# Predictions of a model fitted to DFT for possibly hypothetical materials

amorphous Ge30Ga14S42Te14; ML-HSE06 (remark: a learned potential made the glass); estimated gap without tail states: 2.04 eV
amorphous Te-Al-B-O-N (cation ratio Te:Al:B = 61:28:11, N/(N+O) = 0.08); ML-r2SCAN+rVV10 (remark: a learned potential made the glass); Young modulus: 53 GPa
InGaAs2(110) with a ZrAl3 overlayer; ML-r2SCAN with HSE06 band edges (remark: this method failed a lab check); Schottky barrier to the conduction band: -0.13 eV
Mn4InSnC2 (space group P-6m2); ML-r2SCAN; estimated electronic band gap: 0.00 eV
(130) YNb4In6 surface (space group Cmcm); ML-BEEF-vdW, on RPBE's structures; energy of adsorption Ead of hydrogen at the BEEF-vdW level: -0.78 eV
(210) ScZrTaO6 surface (space group P42nm); ML-r2SCAN+rVV10; surface energy per unit area: 1.64 J/m^2
BaZnGe (space group P-6m2); ML-r2SCAN; shear modulus G: 31.8 GPa
Mo3CuNi2 (space group Pnma), V_Mo migration, path: the easiest; ML-r2SCAN on a learned potential's paths; migration barrier Em: 1.57 eV
Pm-3m Fe4N(110) on Fm-3m Pd(100); ML-r2SCAN+rVV10 (remark: this method failed a lab check); work of separation: 4.29 J/m^2
Rb3Mg4In4NOF24 (space group Cm); ML-HSE06; estimated electronic band gap: 3.87 eV
TaS2/phosphorene monolayer; ML-r2SCAN+rVV10; rigid work of separation: 0.33 J/m^2
NiZr(BO3)2 (space group I4mm); ML-r2SCAN+U (remark: without LO-TO splitting); maximum zone-center phonon frequency (no LO-TO splitting): 1280 cm^-1
NaYS2 (space group P-6m2); ML-r2SCAN+rVV10; shear modulus G: 32.2 GPa
NaTh2AgSb2O2 (space group P-4m2); ML-HSE06; estimated electronic band gap: 0.69 eV
Cs2TeSe2 (space group Cmc21); ML-r2SCAN; electronic part of the relative permittivity at the r²SCAN level: 5.90
In0.9375Ga0.0625As0.9375Sb0.0625–AlSb0.8125As0.1875 heterointerface (substrate: Cd0.4375Mg0.5625Te(001)); ML-HSE06 + SOC (remark: this method failed a lab check); VBO (In0.9375Ga0.0625As0.9375Sb0.0625 − AlAs0.1875Sb0.8125): 0.03 eV
Mg2CdSn4HgAs8 (space group P3m1); ML-r2SCAN+rVV10; formation energy from the elements: -0.22 eV per atom
Ag(100)/antimonene monolayer; ML-r2SCAN+rVV10 with HSE06 band edges (remark: this method failed a lab check); Schottky barrier to the conduction band: 0.64 eV
(11-3) Sr2SmBiO6 surface (space group P21/c); ML-r2SCAN (remark: 4f levels left out); ionization potential: 5.37 eV
SiBCP (space group P3m1), H in an interstitial position; an ML model of the study of a defect (r2SCAN, against HSE06's band edges) (remark: further charges may be stable); energy of formation of the defect with the Fermi energy at the gap centre, in the growth limit that favours it: 2.62 eV
Fe3Si–amorphous SiO2 interface; ML-r2SCAN (remark: a learned potential made the glass); unrelaxed work of adhesion: 0.85 J/m^2
Li2MnSn2BO5 (space group Pnma); ML-r2SCAN; hole effective mass mp*: 2.18 m0
(111) FeSc3O6 surface (space group Ibca), from the bulk band edges; ML-HSE06; ionization potential: 7.15 eV
CsNa2B3Cl8F4 (space group P21/m); ML-r2SCAN+rVV10; me*: 0.61 m0
Ta2MoO7 (space group P1); ML-r2SCAN+U (remark: without LO-TO splitting); maximum zone-center phonon frequency (no LO-TO splitting): 902 cm^-1
(301) Np2InGe2 surface (space group P4/mbm); ML-r2SCAN; surface energy per unit area: 1.01 J/m^2
LaCo6Ge6 (space group P6/mmm); ML-PBEsol; bulk modulus B: 172 GPa
BiSb3Te6 (space group P21/m); ML-r2SCAN+rVV10; formation energy from the elements: -0.13 eV per atom
FePd2S4 (space group C2/m); ML-r2SCAN; bulk modulus B: 82 GPa
La3Pd2Al9 (space group Pmmm); ML-r2SCAN; electrical resistivity at 300 K: 43.3 μΩ·cm
Sr3FeNbO7 (space group I4mm); ML-r2SCAN+U and HSE06; optical dielectric constant: 4.29
amorphous Y–Sn–S (17 at.% Y, 8 at.% Sn and 75 at.% S); ML-r2SCAN with HSE06's shift (remark: a learned potential made the glass; this method failed a lab check); estimated Eg (Tauc): 1.99 eV